These calculated values have been blurred a little, so none is exact

We ran approximate HSE06 on the Be_Al-C_N complex in wurtzite AlN (remark: Be_Al–C_N(+4) may not be converged; C_N(+4) may not be converged) and found that its binding energy (positive if they attract) (Be_Al(0) + C_N(+4) → Be_Al–C_N(+4)) is 3.77 eV. We ran approximate HSE06 on Y on Hf's site next to Y on Hf's site in Hf0.5Zr0.5O2 in hafnia's polar orthorhombic form, with Hf and Zr in alternate (001) planes and found that its energy lowering upon pairing, Y_Hf(0) + Y_Hf(0) → Y_Hf–Y_Hf(0) is 0.45 eV. When a single Te atom replacing As with a single H interstitial as its nearest neighbour in CuAu-I ordered InGaAs2 (P-4m2) (an ordered alloy) is calculated with approximate HSE06, the complex binding energy with E_F at the valence band's top is -0.46 eV. When C on N's site next to Zn on Ga's site in wurtzite GaN (P63mc) is calculated with approximate HSE06 (remark: the host may rearrange around C_N(+3)), the energy lowering upon pairing, C_N(+3) + Zn_Ga(0) + h⁺ → C_N–Zn_Ga(+4) is 3.84 eV. We ran approximate HSE06 on substitutional Mg on the In site and a vacant O site side by side in bixbyite In2O3 and found that its neutral-state association energy is 3.36 eV. When Sn on Hf's site next to interstitial F in monoclinic HfO2 is calculated with approximate HSE06 (remark: Sn_Hf–F_i can rearrange into a lower defect; F_i can rearrange into a lower defect), the binding energy (positive if they attract) (Sn_Hf(0) + F_i(-1) → Sn_Hf–F_i(-1)) is 0.57 eV. When the nearest-neighbour configuration of the H_i defect and a single Ga atom replacing As in zinc-blende GaAs (F-43m) is calculated with approximate HSE06, the charge-neutral pair binding energy is 2.26 eV. We ran approximate HSE06 on a nearest-neighbor pair of Hf substituting for Zr and Cl in place of one O atom in baddeleyite (ZrO2) and found that its binding energy (positive if they attract) (Cl_O(0) + Hf_Zr(0) → Cl_O–Hf_Zr(0)) is 0 eV.